* In(101) bonded to Sc2Si2O7(110) (thortveitite type): ML-r2SCAN+rVV10 with HSE06 band edges electron Schottky barrier 1.63 eV
* Tl(0001) bonded to HfO2(101) (tetragonal zirconia structure): ML-r2SCAN+rVV10 with HSE06 band edges electron Schottky barrier 1.71 eV
* TiAl(101) bonded to SrO(001) (rock salt type): ML-r2SCAN+rVV10 with HSE06 band edges electron Schottky barrier 1.02 eV
* V(110) on KTaO3(110) (cubic perovskite structure): ML-r2SCAN+rVV10 with HSE06 band edges electron Schottky barrier -0.35 eV
* CuAu(101) bonded to CeO2(110) (fluorite type): ML-r2SCAN+rVV10 with HSE06 band edges electron Schottky barrier 1.07 eV
* W(110) on LiNbO3(11−20) (lithium niobate structure): ML-r2SCAN+rVV10 with HSE06 band edges electron Schottky barrier 0.92 eV
* In(101) bonded to BaO(110) (rock salt type): ML-r2SCAN+rVV10 with HSE06 band edges electron Schottky barrier 0.39 eV
* Cu(111) bonded to PbO(001) (litharge type): ML-r2SCAN+rVV10 with HSE06 band edges electron Schottky barrier 0.68 eV
* Al(111) bonded to V2O5(001) (shcherbinaite type): ML-r2SCAN+rVV10 with HSE06 band edges electron Schottky barrier 0.39 eV
* Co(0001) bonded to LaAlO3(11−20) (rhombohedral perovskite type): ML-r2SCAN+rVV10 with HSE06 band edges electron Schottky barrier 1.56 eV
* CoAl(110) bonded to GeO2(100) (rutile structure): ML-r2SCAN+rVV10 with HSE06 band edges electron Schottky barrier 0.13 eV
* K(110) bonded to MgWO4(010) (wolframite type): ML-r2SCAN+rVV10 with HSE06 band edges electron Schottky barrier 0.22 eV
* Ni(111) bonded to TiO2-terminated BaTiO3(001) (cubic perovskite type): ML-r2SCAN+rVV10 with HSE06 band edges electron Schottky barrier 0.14 eV
* Au(111) bonded to Mg2SiO4(100) (olivine type): ML-r2SCAN+rVV10 with HSE06 band edges electron Schottky barrier 4.39 eV
* In(101) bonded to BaO(001) (rock salt type): ML-r2SCAN+rVV10 with HSE06 band edges electron Schottky barrier 0.90 eV
* Cr(110) bonded to Pb-terminated PbTiO3(100) (tetragonal perovskite type): ML-r2SCAN+rVV10 with HSE06 band edges electron Schottky barrier 0.63 eV